Neural-network predictions for known or invented materials (not calculations):

We ran ML-DFT-r2SCAN on BaLi4La2ZnTeS6 (P-1) (remark: without LO-TO splitting) and found that its maximum zone-center phonon frequency (no LO-TO splitting) is 399 cm^-1.